1. ZnBeSe2 (I-42d), temperature: 300: ML-r2SCAN average lattice thermal conductivity κL at room temperature without isotope scattering (Boltzmann transport equation, r2SCAN) 20 W/m-K
2. Sr2YBi2O7 (P21/m): ML-HSE06 estimated band gap 0.0 eV
3. GaN(0001) contacted by TaNi2: ML-r2SCAN with HSE06 band edges (remark: this method failed a lab check) Ec − EF at the interface 0.7 eV
4. a-SiO2/a-HfO2 (oxide layer: 50% Ba + 50% P): ML-r2SCAN (remark: a learned potential made the glass; this method failed a lab check; the HfO2 is largely crystalline) threshold voltage shift -0.85 V
5. CsC6OF5·2H2O (#15): ML-r2SCAN+rVV10 effective mass of holes 8 m₀
6. CdSrB2O5 (#15): ML-r2SCANh low-frequency dielectric constant 9
7. Ti3Hf6Cs2P8N4 (#12): ML-r2SCAN estimated band gap 0.0 eV
8. Al5AgTe4Se4 (P-1), interstitial Al, in the growth that favours it most: ML-r2SCAN with HSE06 band edges (remark: further charges may be stable) formation energy with the Fermi level at midgap 2.8 eV
9. interface of GaAs0.1875P0.75Sb0.0625 with AlAs1−xPx (x = 0.875), (110) orientation, at the in-plane lattice constant of GaP: ML-HSE06 + spin-orbit coupling (remark: this method failed a lab check) conduction band offset (AlAs0.125P0.875 relative to GaAs0.1875P0.75Sb0.0625) -0.5 eV
10. Zn2Ti3O8 (P4332), Sn on Zn's site: ML-r2SCAN with HSE06 band edges (remark: further charges may be stable) (+/0) level relative to the valence band maximum 3.9 eV
11. LaNi2Ga2 (P4/nmm): ML-r2SCAN K0 107 GPa
12. Ge8Se7S (#160): ML-r2SCAN+rVV10 K0 34 GPa
13. FeGa(VO4)2 (C2/m): ML-r2SCAN+U ΔHf -2.2 eV per atom
14. calcium mercury cadmium oxide Ca2Hg3CdO6 (#164): ML-r2SCAN ΔHf -1.5 eV per atom
15. Ca-Cu-Sn compound Ca2CuSn2 (#10): ML-r2SCAN ħω_p 3.6 eV
16. melt-quenched amorphous Sn35Ge29Se36: ML-r2SCAN+rVV10 (remark: a learned potential made the glass) formation energy -0.1 eV per atom
17. calcium magnesium oxide (CaMgO2) (#10): ML-r2SCANh (remark: without LO-TO splitting) maximum zone-center phonon frequency (no LO-TO splitting) 594 cm^-1
18. a-SiO2/a-HfO2 (oxide layer: 75% B + 25% Ac): ML-r2SCAN (remark: a learned potential made the glass; this method failed a lab check; the HfO2 is largely crystalline) threshold voltage shift -0.38 V
19. Fe14Sc2KCs7Se24 (#14), Cs-on-Fe antisite, under the most favorable growth conditions for the defect: ML-r2SCAN+rVV10 with HSE06 band edges (remark: further charges may be stable) formation energy with the Fermi level at midgap 2.5 eV
20. InGaAs2(001) contacted by YRh5: ML-r2SCAN with HSE06 band edges (remark: this method failed a lab check) Ec − EF at the interface -0.1 eV
21. SrSi7P10 (#1), Se incorporated on the P sublattice, under the most favorable growth conditions for the defect: ML-r2SCAN with HSE06 band edges (remark: further charges may be stable) formation energy with the Fermi level at midgap 0.4 eV
22. chalcopyrite silver aluminum telluride, Ag self-interstitial, under the most favorable growth conditions for the defect: ML-r2SCAN+rVV10 with HSE06 band edges (remark: further charges may be stable) formation energy with the Fermi level at midgap 1.3 eV
23. Pd4Pt5Ti (C2/m): ML-r2SCAN G 73 GPa
24. melt-quenched amorphous 39.7La2O3·28.4P2O5·27.6BaO·4.3Al2O3: ML-r2SCAN (remark: a learned potential made the glass) static dielectric constant 15